ML-r2SCAN+rVV10 predicts that 2L-TiCl2 (remark: this method failed a lab check) has a work of adhesion (W_ad) of 0.20 J/m2.

ML-r2SCAN+rVV10 predicts that 2L-Cr3S4 (remark: this method failed a lab check) has a work of adhesion (W_ad) of 0.37 J/m2.

ML-r2SCAN+rVV10 predicts that 2L-ThTe2I2 (remark: this method failed a lab check) has a work of adhesion (W_ad) of 0.21 J/m2.

ML-r2SCAN+rVV10 predicts that 2L-TaNiTe2 (remark: this method failed a lab check) has a work of adhesion (W_ad) of 0.37 J/m2.

ML-r2SCAN+rVV10 gives 2L-W2SiTe4 (remark: this method failed a lab check) a work of adhesion (W_ad) of 0.33 J/m2.

ML-r2SCAN+rVV10 predicts that 2L-WCu2Se4 (remark: this method failed a lab check) has a work of adhesion (W_ad) of 0.31 J/m2.

ML-r2SCAN+rVV10 gives 2L-Zr2PS2 (remark: this method failed a lab check) a work of adhesion (W_ad) of 0.33 J/m2.

ML-r2SCAN+rVV10 gives 2L-ZrTeO3 (remark: this method failed a lab check) a work of adhesion (W_ad) of 0.40 J/m2.

ML-r2SCAN+rVV10 predicts that 2L-VTe2 (remark: this method failed a lab check) has a work of adhesion (W_ad) of 0.36 J/m2.

ML-r2SCAN+rVV10 gives 2L-HfNBr (remark: this method failed a lab check) a work of adhesion (W_ad) of 0.25 J/m2.

ML-r2SCAN+rVV10 gives 2L-TiNBr (remark: this method failed a lab check) a work of adhesion (W_ad) of 0.25 J/m2.

ML-r2SCAN+rVV10 predicts that 2L-TaRuS4 (remark: this method failed a lab check) has a work of adhesion (W_ad) of 0.36 J/m2.

ML-r2SCAN+rVV10 predicts that 2L-Zr5P2S4 (remark: this method failed a lab check) has a work of adhesion (W_ad) of 0.37 J/m2.

ML-r2SCAN+rVV10 gives 2L-VNi2Te2 (remark: this method failed a lab check) a work of adhesion (W_ad) of 0.38 J/m2.

ML-r2SCAN+rVV10 gives 2L-NiI2 (remark: this method failed a lab check) a work of adhesion (W_ad) of 0.23 J/m2.

ML-r2SCAN+rVV10 predicts that bilayer MgCu3Br2(OH)6 (remark: this method failed a lab check) has a work of adhesion (W_ad) of 0.68 J/m2.

ML-r2SCAN+rVV10 gives 2L-HfTiS4 (remark: this method failed a lab check) a work of adhesion (W_ad) of 0.29 J/m2.

ML-r2SCAN+rVV10 predicts that 2L-Nb3TeI7 (remark: this method failed a lab check) has a work of adhesion (W_ad) of 0.26 J/m2.

ML-r2SCAN+rVV10 gives bilayer CoTe (remark: this method failed a lab check) a work of adhesion (W_ad) of 0.37 J/m2.

ML-r2SCAN+rVV10 gives 2L-SrHBr (remark: this method failed a lab check) a work of adhesion (W_ad) of 0.32 J/m2.

ML-r2SCAN+rVV10 gives 2L-Ta2Te3 (remark: this method failed a lab check) a work of adhesion (W_ad) of 0.35 J/m2.

ML-r2SCAN+rVV10 gives 2L-AgMnO2F4 (remark: this method failed a lab check) a work of adhesion (W_ad) of 0.29 J/m2.

ML-r2SCAN+rVV10 gives 2L-AlGeAs (remark: this method failed a lab check) a work of adhesion (W_ad) of 0.30 J/m2.

ML-r2SCAN+rVV10 predicts that 2L-CdTlAlS4 (remark: this method failed a lab check) has a work of adhesion (W_ad) of 0.29 J/m2.

ML-r2SCAN+rVV10 gives bilayer MnO (remark: this method failed a lab check) a work of adhesion (W_ad) of 0.43 J/m2.

ML-r2SCAN+rVV10 gives 2L-SbZrSe5 (remark: this method failed a lab check) a work of adhesion (W_ad) of 0.33 J/m2.

ML-r2SCAN+rVV10 gives 2L-ZrTeS (remark: this method failed a lab check) a work of adhesion (W_ad) of 0.28 J/m2.

ML-r2SCAN+rVV10 predicts that 2L-Gd2GeI2 (remark: this method failed a lab check) has a work of adhesion (W_ad) of 0.23 J/m2.

ML-r2SCAN+rVV10 predicts that bilayer SeTe3 (remark: this method failed a lab check) has a work of adhesion (W_ad) of 0.38 J/m2.

ML-r2SCAN+rVV10 gives 2L-Zn(OH)2 (remark: this method failed a lab check) a work of adhesion (W_ad) of 0.53 J/m2.

ML-r2SCAN+rVV10 gives 2L 1T-Ru2GaS2 (remark: this method failed a lab check) a work of adhesion (W_ad) of 0.44 J/m2.

ML-r2SCAN+rVV10 predicts that 2L-Mg2In2S5 (remark: this method failed a lab check) has a work of adhesion (W_ad) of 0.33 J/m2.